Estimates, from a fitted model

# ML-estimated band gap [eV]; ML-estimated compression modulus [GPa]; ML-estimated formation enthalpy [eV per atom]; ML-estimated static dielectric constant
Cs2WO0.4Cl5.6 = 1.30 14.3 -1.7 6.4
Ca2V2ZnO8 = 3.08 87 -2.7 11.5
Cs4Te0.8Sn0.2Br6 = 2.55 10.8 -1.6 5.9
Rb2Ti5O13 = 3.17 109 -3.0 23.7
Rb2AgBi0.34Sb0.66Br6 = 2.10 22.1 -1.2 13.6
AlAgBiSbS5 = 1.49 41.1 -0.54 44.8
Mg3Sb1.4925Bi0.4975O0.005Te0.005 = 0.40 41.5 -0.46 29.4
InLaMgTe4 = 1.17 32.1 -1.1 15.3
Sr2Os2S7 = 0.80 53 -1.0 14.7
Fe1.84Cu0.16O3 = 2.14 198 -1.7 22.2
Sm3GaS6 = 2.65 75 -2.0 15.4
Rb0.6Cs0.4NaMoH4O6 = 4.27 23.5 -1.6 6.1
DyCl0.5Br0.5O = 5.52 52 -3.4 12.0
GaH6C2CdCl3 = 4.86 10.8 -0.49 5.3
PrB2.97Ga0.03O6 = 6.51 131 -3.1 9.5
FeO2C2Te0.3S1.7 (space group C2/m) = 2.50 22.1 -0.62 6.9
Mn2AlClO3 = 4.45 97 -2.5 9.8
Na0.01Ni0.99O = 3.85 189 -1.3 12.2
Yb0.96Na0.04PrSe3 = 1.34 67 -2.0 19.6
TlCu2Br3 = 2.89 20.3 -0.64 9.0
Co0.9Fe0.1I3 = 2.12 13.9 -0.27 6.7
Ta2Au3F18 = 3.10 17.0 -2.1 4.96
Ga0.6Si0.4 = 0.86 72 -0.04 25.6
CaFe(MoO4)2 = 2.07 69 -2.2 10.1